Estimates for ideal, clean interfaces

When FeCo (110)/Sb2Se3 (101) is calculated with ML-predicted r²SCAN+rVV10 (remark: this method failed a lab check: work of separation), the work of separation (WoS) is 2.2 J m⁻².
We ran ML-predicted r²SCAN+rVV10 on Ta2N (10-10)/Mg (0001) and found that its work of separation (WoS) is 2.5 J m⁻².
We ran ML-predicted r²SCAN+rVV10 on P-3m1 HfS2(0001) on P-3m1 Ge2As2Te5(0001) and found that its work of separation (WoS) is 0.3 J m⁻².
When Im-3m Mo(110) on P42/mnm IrO2(110) is calculated with ML-predicted r²SCAN+rVV10, the work of separation (WoS) is 4.4 J m⁻².
When BiOF (001)/CuCl (110) is calculated with ML-predicted r²SCAN+rVV10, the work of separation (WoS) is 0.3 J m⁻².
When Pm-3m TmTl(100) on Pnma YF3(010) is calculated with ML-predicted r²SCAN+rVV10 (remark: this method failed a lab check: work of separation), the work of separation (WoS) is 1 J m⁻².
When BaNbO3 (100)/PrCd (100) is calculated with ML-predicted r²SCAN+rVV10, the work of separation (WoS) is 2 J m⁻².
When KZnF3 (110)/KMgH3 (110) is calculated with ML-predicted r²SCAN+rVV10, the work of separation (WoS) is 2 J m⁻².
We ran ML-predicted r²SCAN+rVV10 on Cu2GeTe3 (010)/VRh3 (110) and found that its work of separation (WoS) is 2.6 J m⁻².
When Bi2Ru2O7 (111)/Pt6Si5 (001) is calculated with ML-predicted r²SCAN+rVV10, the work of separation (WoS) is 3 J m⁻².
When Pm-3m ErMg(111) on Im-3m Mo(110) is calculated with ML-predicted r²SCAN+rVV10, the work of separation (WoS) is 3.2 J m⁻².
When Im-3m V(111) on Pm-3m FeRh(111) is calculated with ML-predicted r²SCAN+rVV10, the work of separation (WoS) is 5.9 J m⁻².
We ran ML-predicted r²SCAN+rVV10 on Mo5Ge3 (101)/HfIr3 (111) and found that its work of separation (WoS) is 4.7 J m⁻².
When Cmcm HfGe2(010) on I4/mmm NbPd3(101) is calculated with ML-predicted r²SCAN+rVV10, the work of separation (WoS) is 3.6 J m⁻².
We ran ML-predicted r²SCAN+rVV10 on NbIr (110)/Fe3Al (110) and found that its work of separation (WoS) is 4.8 J m⁻².
When Fm-3m AcH2(111) on I4/mmm Pt2Si(112) is calculated with ML-predicted r²SCAN+rVV10, the work of separation (WoS) is 2.5 J m⁻².
We ran ML-predicted r²SCAN+rVV10 on Nb4N5 (100)/AlNbO4 (001) (remark: this method failed a lab check: work of separation) and found that its work of separation (WoS) is 1.2 J m⁻².
We ran ML-predicted r²SCAN+rVV10 on CuGaS2 (110)/La2Zr2O7 (110) and found that its work of separation (WoS) is 0.8 J m⁻².
When AlB2 (10-11)/AuSn (10-10) is calculated with ML-predicted r²SCAN+rVV10, the work of separation (WoS) is 1.3 J m⁻².
When Ama2 Sr2GeSe4(100) on P21/m HfSe3(001) is calculated with ML-predicted r²SCAN+rVV10, the work of separation (WoS) is 0.3 J m⁻².
We ran ML-predicted r²SCAN+rVV10 on KMgH3 (110)/RbLaO2 (10-14) and found that its work of separation (WoS) is 0.4 J m⁻².
When AlB2-type YSi2 (10-10)/KPrTe2 (0001) is calculated with ML-predicted r²SCAN+rVV10 (remark: this method failed a lab check: work of separation), the work of separation (WoS) is 0.3 J m⁻².
When Ru (0001)/InSb (110) is calculated with ML-predicted r²SCAN+rVV10 (remark: this method failed a lab check: work of separation), the work of separation (WoS) is 2.1 J m⁻².
When BaAgP (0001)/Li3Sb (111) is calculated with ML-predicted r²SCAN+rVV10, the work of separation (WoS) is 1.1 J m⁻².